Task: estimate the ML-r²SCAN+rVV10 result for amorphous Zr41Al32Ta27 oxide (remark: a learned potential made the glass).
Answer: modulus of elasticity 127 GPa

Q: What does ML-HSE06 with spin–orbit coupling give for the interface of Al₀.₃₇₅In₀.₆₂₅As with In₀.₃₁₂₅Al₀.₃₁₂₅Ga₀.₃₇₅As on GaSb(001) (remark: this method failed a lab check)?
A: The valence band step from In₀.₃₁₂₅Al₀.₃₁₂₅Ga₀.₃₇₅As to In₀.₆₂₅Al₀.₃₇₅As is -0.16 eV.

Task: estimate the ML-r2SCAN result for Cr₄Al₈Si₃(001) surface (#2).
Answer: O adsorption energy (r2SCAN) -1.80 eV

Task: estimate the ML-r2SCAN result for the Ti₂N/AlGaAs₂ (110) interface.
Answer: interface energy 1.13 J/m2

Task: estimate the ML-r2SCAN result for RbVO2(IO3)2 (P-1).
Answer: formation energy per atom -1.20 eV per atom

Q: What does ML-r2SCAN give for LiZn₃GaS₅(10-1) surface (#1)?
A: The γ_surf is 0.52 J/m2.

Q: What does ML-r²SCAN+rVV10 give for La₄PdSe₃ (#221)?
A: The ωp is 3.16 eV.

Q: What does ML-r2SCAN give for Ru as a dilute alloying solute in Nb (#229)?
A: The solution energy relative to the elemental solute is -1.14 eV.

Q: What does ML-r2SCAN give for Sr2Pd6SiB (R-3m)?
A: The ωp is 3.28 eV.

Q: What does ML-r2SCAN give for La₂Au₄Sn₃Ge (#115)?
A: The bulk elastic modulus is 89 GPa.

Q: What does ML-r²SCAN with HSE06's shift give for a-Ga₄Sc₁₁Te₈₅ (remark: a learned potential made the glass; this method failed a lab check)?
A: The estimated Tauc gap is 0.67 eV.

Task: estimate the ML-r2SCAN result for WB2 on InAlP2(110).
Answer: interface energy 1.70 J/m2